Approximate values from a learned model (not calculations)

Crystal & Space group & Theory & Remark & Result \\
\hline
orthorhombic Ir15BiAg32ZrS8O18 & Imm2 & ML-r2SCANh & - & estimated smallest valence-to-conduction band separation at the same k-point 0.9 eV \\
Ag(110) on a MgF$_2$(110) substrate & - & ML-r2SCAN+rVV10 with HSE06 band edges & this method failed a lab check & hole barrier height 7.2 eV \\
Rb$_2$Mg$_3$Mo$_6$O$_{16}$ & P6$_3$/mmc, hexagonal & ML-r2SCAN & - & density of states effective mass for electrons 13 m_e \\
SrTl(110) with a P(010) overlayer, lattice match 3 & - & ML-r2SCAN+rVV10 & - & smallest cross-interface atomic separation 2.9 Å \\
BaRh2AsP & Cmcm & ML-r2SCAN & - & interband part of Im ε(ω) at a photon energy of 1.5 eV 14 \\
BaSrV$_2$O$_7$ & Pnma, orthorhombic & ML-r2SCAN & - & vibrational contribution to the free energy at 298 K 30 meV/atom \\
BaNd2CaO5 & I4/mcm & ML-r2SCAN & - & E$_b$ (hole polaron) 242 meV \\
K$_4$Rb$_2$Ge$_3$S$_6$ & Immm, orthorhombic & ML-r2SCAN + SOC & - & k-linear spin-splitting coefficient of the valence band 0.000 eV Å \\